All values below are estimates from a machine-learned model of what the named method would give, not calculations or measurements. Some random noise has been added.

With exchange and correlation described by estimated r²SCAN, the segregation energy (dopant energy at the best interface site minus that inside the semiconductor) for boron at an interstitial site placed at the lutetium monosilicide-on-SiGe(001) interface (remark: an idealized interface) is -3.26 eV.
This section concerns Mg0.8Al0.2O1.1 on silicon(001) with a single arsenic atom replacing Si at the interface (remark: an idealized interface; a learned potential made the glass), whose best-site segregation energy in estimated r²SCAN is -0.3 eV.
The estimated r²SCAN result for the best-site segregation energy (interface minus semiconductor interior) of a single palladium interstitial at the junction of Al2Hf2O7 and silicon(001) (remark: an idealized interface; a learned potential made the glass) is -0.3 eV.
For niobium at an interstitial site at the buried interface of Zr5Ge3 (Mn5Si3 type)-covered SiGe(110) (remark: an idealized interface), the interfacial segregation energy (energy at the preferred interface site, taking the semiconductor interior as zero) expected from estimated r²SCAN is -1.3 eV.
Within estimated r²SCAN, the interface segregation energy for interstitial ruthenium placed at the Pt3Sn (relaxed from COD 1523555)-on-silicon(001) interface (remark: an idealized interface) comes to -1.7 eV.
In the case of Au3Zn on silicon(111) with the nickel interstitial at the interface (remark: an idealized interface), the segregation energy (minimum dopant energy over interface sites minus its energy within the semiconductor) from estimated r²SCAN is -1.1 eV.
Result for germanium on a host lattice site in the interfacial region of yttrium antimonide/silicon(001) (remark: an idealized interface), estimated r²SCAN level, dopant segregation energy (positive if the dopant prefers the semiconductor interior to every interface site): about -0.4 eV.
The segregation energy (dopant energy at the best interface site minus that inside the semiconductor) for a substitutional sulfur atom at the hafnium oxide/Si3Ge(001) interface (remark: an idealized interface; a learned potential made the glass), according to estimated r²SCAN, is -1.1 eV.
Next is substitutional beryllium located at the germanium(001)/C49-TiSi2 boundary (remark: an idealized interface), where estimated r²SCAN puts the interface segregation energy (referenced to the dopant inside the semiconductor, negative if the best interface site attracts it) at -1.26 eV.
According to estimated r²SCAN, the segregation energy per atom (most stable interface position minus a position inside the semiconductor) for Ti0.8B0.2O1.63N0.18 on SiGe(001) with a single copper interstitial at the interface (remark: an idealized interface; a learned potential made the glass) equals about -0.62 eV.
